{"compound": "cubic ScTe3Sn2", "space_group": "Im-3m, no. 229", "method": "ML-r²SCAN", "free-carrier plasma frequency [eV]": 3.41}
{"compound": "Fe(110) on BaF2(111) (fluorite structure)", "method": "ML-r2SCAN+rVV10 with HSE06 band edges", "Schottky barrier to the conduction band [eV]": 2.87}